crystal	space group	system	method	remark	result
triclinic Au2NiAs2	P-1	-	ML-r2SCAN+rVV10	-	plasma energy 4.2 eV
Be15MnS48	P1	-	ML-HSE06	-	predicted energy band gap 1.1 eV
Sc3P6Pd4Pt2	Fmmm	-	ML-r2SCAN	-	bulk elastic modulus 143 GPa
strontium yttrium silicon oxide glass (Y/(Sr+Y+Si) = 0.4, Si/(Sr+Y+Si) = 0.15)	-	-	ML-HSE06	a learned potential made the glass	predicted gap with tail states 4.6 eV
P4mm BaTiO3(100) on Pnma SrCaSi(001)	-	-	ML-r2SCAN+rVV10	this method failed a lab check	W_sep 1.8 J/m²
orthorhombic NbInSr2O6	P21212	-	ML-r2SCAN	-	average linear thermal expansivity at room temperature 9 ppm/°C
cubic strontium fluoride (SrF2)	Fm-3m	sodium-for-strontium substitution (NaSr), at the allowed chemical potentials that minimize its formation energy	ML-r2SCAN with HSE06 band edges	further charges may be stable	defect formation energy at mid-gap -1.2 eV
Te-P glass (16 at.% P, balance Te)	-	-	ML-r2SCAN+rVV10	a learned potential made the glass	formation energy 0.2 eV per atom
tetragonal BaGe2As2	P42mc	vacancy on the arsenic sublattice (VAs)	ML-HSE06	further charges may be stable	(+/0) CTL above the VBM 0.2 eV
(230) orthorhombic Zn9Ca2BaO12 surface	Pmn21	-	ML-r2SCAN	-	ionization energy 5.0 eV
monoclinic Ta5HfAlO16	P2	-	ML-HSE06	-	predicted energy band gap 4.9 eV
CsPO3	R3m	(12-32) surface	ML-r2SCAN+rVV10	-	E_surf 0.3 J/m²
monoclinic WNiTiNaO6	P21	neutral vacancy on the oxygen sublattice (VO), O-rich	ML-r2SCAN	-	energy of formation 5.1 eV
amorphous Ga20S80	-	-	ML-r2SCAN with HSE06's shift	a learned potential made the glass; this method failed a lab check	predicted optical band gap (Tauc) 2.0 eV
(001) triclinic MnSnO3 surface	P-1	-	ML-r2SCAN	-	ionization energy 4.8 eV
amorphous SiO2/HfO2 with an oxide layer of 50% Pa and 50% C, at 3.6×10¹⁴ cations/cm²	-	-	ML-r2SCAN	a learned potential made the glass; this method failed a lab check; the HfO2 is largely crystalline	Vt shift -0.38 V
monoclinic V17NbTi10Te48	C2/m	-	ML-r2SCAN	-	shear modulus μ 25 GPa
W(110)/ZrSi2(111) interface	-	-	ML-r2SCAN+rVV10	this method failed a lab check	W_sep 4.1 J/m²
non-crystalline Ni-B-W-Ta (20 at.% B, 17 at.% W and 5 at.% Ta, balance Ni)	-	-	ML-r2SCAN	a learned potential made the glass	dens. 11.7 g cm⁻³
orthorhombic GaBF4	Pnma	-	ML-r2SCAN	-	low-frequency dielectric constant 16
hexagonal Zr5Ge3(10-10)/cubic K2Pt(111) Schottky contact	-	-	ML-r2SCAN+rVV10 with HSE06 band edges	this method failed a lab check	φBn -0.1 eV
Si0.21875Ge0.65625Sn0.125/Ge heterostructure, coherently strained to (001)-oriented GaAs	-	-	ML-HSE06 + spin-orbit coupling	this method failed a lab check	CBO (second layer − the first layer) 0.0 eV
phosphorus barium oxide glass (Ba/(P+Ba) = 0.44)	-	-	ML-r2SCAN	a learned potential made the glass	static dielectric constant ε0 9
NiPd(BO3)2	I-4m2	-	ML-r2SCAN+U	without LO-TO splitting	highest Γ-point phonon frequency 1137 cm-1